ML estimates for known or invented materials (not first-principles results):

hexagonal CoLa₂H₉O₉ [P6₃/m] by ML-hybrid DFT (HSE06) → reflectance in the transparent region below the gap 0.076
Ge2SbP3 [C2] by ML-r2SCAN and r2SCAN+rVV10 → reflectance in the transparent region below the gap 0.320